These calculated values have been blurred a little, so none is exact

Al2O3 (C2/m), Be migration by the vacancy mechanism, θ-phase, on Al's site, paired with a vacancy of Al, charge -4 by approximate r2SCAN (remark: The guest and the vacancy have formal charges of one sign, so they may repel, and be kept together only by the definition) → energy barrier for migration along [0 1 0] 2.35 eV